Calculated results with some random noise added

[approximate HSE06] monoclinic HfO2, first-neighbour pair formed by one F atom in an interstitial position and C substituting for O (remark: C_O–F_i(+5) can rearrange into a lower defect; C_O–F_i(+5) may not be converged; C_O–F_i(+4) can rearrange into a lower defect; C_O–F_i can rearrange into a lower defect): transition level below conduction band (+5/+4) = 4.17 eV
[approximate HSE06] α-Al2O3 [R-3c], nearest-neighbour configuration of the C-on-O substitution and C at a site normally held by Al (remark: a level of C_Al–C_O may be missing): fixed-charge binding energy (q = 0) = 4.11 eV